Rough figures, taken from calculations and perturbed at random.

At the approximate r²SCAN (VASP, unrelaxed, k points: 4, spin orbit: False) level, the change in electron Schottky barrier height for the indium dopant replacing silicon at site 1 of atomic plane 3 (coordinated by 4 Si) at the interface between silicon and amorphous Ti$_{0.50}$Si$_{0.50}$, sample 11 is 0.20 eV.
Note on a Σ3 twist (110) grain boundary in Mo with C in hole 2: GB segregation energy E$_{seg}$ per defect with approximate r²SCAN (Ansatz, on a learned potential's structure, coarse mesh) is about -0.92 eV.
If you need the W$_{ad}$ (unrelaxed) for Cd(0001)/1L-WSe$_2$, approximate r²SCAN+rVV10 gives 0.55 J/m².
What does approximate HSE give for the E$_b$ (Fermi level at the valence band maximum, isolated defects minus complex) of a hafnium substitutional on aluminum next to a native nitrogen interstitial in w-aluminum nitride? about -0.9 eV.
Going by approximate r²SCAN (Ansatz, on a learned potential's structure, coarse mesh), the GB segregation energy E$_{seg}$ per defect for a (10-12) grain boundary in Ru with a vacancy at the expanded site should be -0.5 eV.
According to approximate r²SCAN (VASP, relaxed), the change in electron Schottky barrier height for substitutional As on Si site 4 (3 Ti and 3 Si neighbors) in layer 2 of the a-Ti$_{0.50}$Si$_{0.50}$/Si interface (sample 17) equals about 0.0 eV.
The table lists the approximate PBE0 E(6+/5+) - E$_{VBM}$ for a germanium substitutional on lanthanum next to a nitrogen substitutional on oxygen in A-type lanthanum oxide (remark: Ge_La–N_O(+6) may not be converged; Ge_La–N_O(+5) may not be converged) as 1.66 eV.
The E$_b$ ((Mg$_{Si}$–P$_{Si}$)$^{3-}$ from Mg$_{Si}^{2-}$ + P$_{Si}^{-}$, isolated defects minus complex) for a magnesium substitutional on silicon next to a phosphorus substitutional on silicon in beta-silicon nitride (P6$_3$/m), according to approximate r²SCAN, is about -0.56 eV.
With exchange and correlation described by approximate r²SCAN+rVV10 with HSE06 band edges, the band offset CBM(PbI$_2$) − CBM(SbI$_3$) for the 2D heterostructure PbI$_2$/SbI$_3$ is -0.4 eV.
We consider a chlorine substitutional on oxygen next to a sulfur substitutional on oxygen in β-gallium oxide (C2/m) (remark: Cl_O–S_O(+5) may not be converged), for which the approximate HSE metastable E$_{CBM}$ - E(5+/4+) is 3.50 eV.
As for fcc Au(111) on rhombohedral GeTe(11-20) (remark: this method failed a lab check: a barrier's change between two metals on one substrate), the electron Schottky barrier with approximate r²SCAN+rVV10 with HSE06 band edges comes out at 0.67 eV.
For Cu as an interstitial at the interface of In0.25Ga0.75N on GaN(0001) (0.95×10¹⁴ per cm²), we find the approximate r²SCAN E$_{seg}$ (relative to bulk GaN) to be -0.41 eV.
In the case of crystalline Mo3TaN4 on amorphous ZrO2 with 4.5 O/nm² between them (remark: a learned potential made the glass; doubtful), the hole Schottky barrier from approximate r²SCAN with HSE06 band edges is 3.05 eV.
The approximate r²SCAN functional places the minimum computed energy of the pair at 4.35 Å relative to the pair at its shortest separation (total charge +4) for O on C's site next to S on C's site in 4H-SiC (P63mc) (remark: O_C–S_C(+4) may not be converged) at about -0.57 eV.
For Ga in place of Ge or Si at the interface of Ge on Si(001) (1.69×10¹⁴ per cm²), the interface segregation energy E$_{seg}$ with respect to bulk Si at the approximate r²SCAN level of theory is -0.5 eV.
Question: For the B-on-Al or B-on-Ga substitutional defect at the interface of AlAs on (001) GaAs (1.56×10¹⁴ atoms/cm²), what is the change in the band offsets of AlAs relative to GaAs in approximate HSE? Answer: 0.00 eV.
Q: What is the approximate r²SCAN (VASP, relaxed) change in electron Schottky barrier height for substitutional Ga on Si site 4 (1 Ti and 4 Si neighbors) in layer 2 of the a-Ti$_{0.50}$Si$_{0.50}$/Si interface (sample 19)? A: 0.1 eV.
Within approximate r²SCAN+rVV10 with HSE06 band edges, the band offset CBM(Sb$_2$Te$_2$Se) − CBM(HfS$_2$) for Sb2Te2Se on HfS2 comes to about -0.04 eV.
